Surrogate-model predictions

At the ML-r²SCAN+rVV10 level, P4/mmm MnPt(101) on P-6m2 MoP(0001) shows a separation work of 4.25 J/m^2.